Machine-learning estimates, not calculations

According to ML-r²SCAN+rVV10, the hexagonal Pt2Si3(10-10)/bcc Mo(100) interface has an interfacial work of separation of 4.52 J/m². According to ML-r²SCAN+rVV10, the cubic YbHg(110)/tetragonal Ta3B2(110) interface has an interfacial work of separation of 2.8 J/m². At the ML-r²SCAN+rVV10 level, the interface between Sb(0001) and PbWO4(001) (remark: this method failed a lab check: a work of adhesion's change between two substrates) shows an interfacial work of separation of 0.31 J/m². According to ML-r²SCAN+rVV10, the cubic YMg(111)/hexagonal Nb2GaC(0001) interface has an interfacial work of separation of 2.94 J/m².